Estimates, from a fitted model

Each compound, then its ML-estimated highest zone-center phonon frequency [cm⁻¹]
NaNi2IO6, 700
Ce0.94Gd0.06H3O3, 3600
ZrAl2.9Ga0.1, 340
AgCuCrGe3O9, 920
germanium diphosphide (GeP2), 430
Cu2AuK, 240
GaSb0.93Bi0.07, 230
CuTbCaO3F, 660
KFeAsHS5, 950
KNb(SiO3)3, 1200
Al0.32Ga0.68P, 440
MnBa2SO6 (Fm-3m), 990
In3PS3, 380
CdEu3Se4, 160
KSi6, 500
LiBaP3O9, 1300